ML-DFT-r2SCAN predicts that glassy Al0.71Si0.29O1.366N0.186 (remark: a learned potential made the glass) has a formation energy of -2.80 eV/atom.